1. Ni2Co4FeMn2 [I4mm]: ML-r2SCAN log moment slope with log volume 0.49
2. Pt11Co4Ga7Cr6 [Imm2]: ML-r2SCAN log moment slope with log volume 0.80
3. NiTi8NdLi3B19 [C2/m]: ML-r2SCAN (remark: 4f moments left out) log moment slope with log volume 2.57
4. Zn2CuRhO4 [P2/m]: ML-r2SCAN log moment slope with log volume 0.48
5. IrHoBa2O6 [Fm-3m]: ML-r2SCAN (remark: 4f moments left out) log moment slope with log volume 0.07
6. C14H10MnN6O4 [Cc]: ML-r2SCAN+rVV10 log moment slope with log volume -0.01
7. Y4NiO7 [Cmcm]: ML-r2SCAN+U log moment slope with log volume 0.04
8. FeTi3Sn2V6Te24 [P1]: ML-r2SCAN+U log moment slope with log volume 0.46